non-crystalline As<sub>24</sub>Se<sub>55</sub>S<sub>21</sub> by ML-r2SCAN+rVV10 (remark: a learned potential made the glass) => Young's modulus 12.7 GPa
bilayer of Zn<sub>2</sub>Al<sub>2</sub>Se<sub>5</sub> by ML-r2SCAN+rVV10 (remark: this method failed a lab check) => work of adhesion 0.304 J m⁻²
Sr7CaZr3Ti7O28 (P-1) by ML-r2SCAN => shear modulus 100 GPa
NaSbO<sub>3</sub>/CaSnO<sub>3</sub> heterojunction, (001) orientation, at the in-plane lattice constant of AgNbO<sub>3</sub> by an ML model of a dielectric-dependent hybrid + SOC (remark: this method failed a lab check) => barrier height for holes going from the first layer to the second layer -0.02 eV
Mg<sub>2</sub>ZnSbAs (P3m1, trigonal) by ML-HSEsol => static k value 25.5
Ti<sub>3</sub>Fe<sub>2</sub>Be (P4/mmm, tetragonal), (0 0 1) surface plane by an ML model of the study of adsorption in HSE06+D4 (starting from r2SCAN's structures) => HSE06-D4 adsorption energy of H<sub>2</sub>O -1.13 eV
pyrochlore La<sub>2</sub>Zr<sub>2</sub>O<sub>7</sub>(110) with a monoclinic Zn<sub>2</sub>V<sub>2</sub>O<sub>7</sub>(021) overlayer by ML-r2SCAN+rVV10 with HSE06 band edges => barrier height for holes going from the film to the substrate -0.70 eV
MgMn<sub>2</sub>PdN (P-3m1, trigonal) by ML-HSE06 => predicted energy band gap 0.00 eV
amorphous Ge54Ti46 oxide by ML-r2SCAN with HSE06's shift (remark: a learned potential made the glass; this method failed a lab check) => predicted optical band gap (Tauc) 4.52 eV
Na2LiTaV2O6 (Cmcm) by ML-r2SCAN => bulk modulus K 135 GPa
Cu(111) on Ga2O3(01−12) (corundum structure) by ML-r2SCAN+rVV10 with HSE06 band edges => n-SBH 1.43 eV
a-HfSiO<sub>4</sub>/crystalline TaHfC<sub>2</sub> interface by ML-r2SCAN (remark: a learned potential made the glass) => unrelaxed work of adhesion 1.32 J m⁻²
a-Al<sub>2</sub>O<sub>3</sub>/crystalline TiPdN<sub>2</sub> interface, interfacial oxygen 7 nm⁻² by ML-r2SCAN (remark: a learned potential made the glass; this method failed a lab check) => gate electrode EWF 6.00 eV
La<sub>2</sub>YZn<sub>6</sub>Ag<sub>3</sub>Se<sub>12</sub> (I-42m, tetragonal), (1 0 3) surface plane, from the bulk band edges by ML-r2SCAN => ionization potential (IP) 5.43 eV
Cr(110) on MoN(0001) (δ-MoN structure) by ML-r2SCAN+rVV10 (remark: this method failed a lab check) => interfacial work of separation 4.65 J m⁻²
cubic BeSe(110) deposited on trigonal AlPO<sub>4</sub>(10-10), fit 2 by ML-r2SCAN+rVV10 (remark: this method failed a lab check) => interfacial work of separation 0.63 J m⁻²
SrLaCuTe<sub>2</sub>S (Cmcm, orthorhombic) by ML-r2SCAN+rVV10 => hole effective mass 0.85 m0
LaNbO4 (Pna21), temperature: 300 by ML-r2SCAN => r2SCAN-BTE orientationally averaged lattice thermal conductivity at 300 K in the isotopically pure limit 1.78 W/mK
Sc<sub>4</sub>NiRu<sub>2</sub> (Pm, monoclinic) by ML-r2SCAN => Drude plasma frequency 2.56 eV
chalcopyrite CdSiSb<sub>2</sub>, one cadmium and one silicon atom with their lattice sites swapped, charge: 0 by ML-r2SCAN => antisite pair formation energy (nearby sites) 1.12 eV
P-3m1 Ag2F(01-11) on Immm V3B4(110), fit 2 by ML-r2SCAN+rVV10 (remark: this method failed a lab check) => interfacial work of separation 2.41 J m⁻²
magnesium telluride (P-3m1, trigonal), (10-13) surface plane by ML-r2SCAN+rVV10 => ionization potential (IP) 5.61 eV
α-Al(100) contact on tetragonal SrTiN<sub>2</sub>(001) by ML-r2SCAN+rVV10 with HSE06 band edges (remark: this method failed a lab check) => n-SBH 0.43 eV
Ag3Sn (Pmmn), Ag migration by the vacancy mechanism, path: the easiest by ML-r2SCAN on a learned potential's paths => diffusion barrier 0.37 eV